Values estimated by a neural network for materials that may not exist

1. Sr7Ru8O24 in P4/mmm, #123: ML-r²SCAN bulk modulus 184 GPa